Estimated by a model fitted to DFT

Within estimated r²SCAN+rVV10, C2/m TaAs2(20-1) on P-3m1 La2O3(0001) (remark: this method failed a lab check: work of separation) is found to have an ideal work of separation of 0.93 J/m².